Output of a DFT surrogate for materials that may not exist (not first-principles results)

compound  theory  valence offset (film less substrate) [eV]
Pnma SrHfO3(010) on R-3m KLaTe2(10-14)  ML-r2SCAN+rVV10 with HSE06 band edges  -3.08
P-4m2 AlInP2(100) [zincblende (110)] on P4_2/mnm PtO2(110), fit 3  ML-r2SCAN+rVV10 with HSE06 band edges  0.45
P4_2/mnm NiF2(101) on R-3m KLaO2(0001)  ML-r2SCAN+rVV10 with HSE06 band edges  -4.02
P63/mmc LiO(10-10) on P63/mmc GaS(0001)  ML-r2SCAN+rVV10 with HSE06 band edges  1.05
P2_1/m HfS3(001) on P6_3/mmc MoSe2(0001), fit 2  ML-r2SCAN+rVV10 with HSE06 band edges  -1.31
Immm CsS(101) on P2_13 FeSi(110), fit 2  ML-r2SCAN+rVV10 with HSE06 band edges  -0.50
P4/nmm LaOF(101) on Fm-3m PbSe(111)  ML-r2SCAN+rVV10 with HSE06 band edges  -2.95
R-3m Ba3Nb2O8(0001) on I4/mmm Bi2O2Se(112)  ML-r2SCAN+rVV10 with HSE06 band edges  -2.22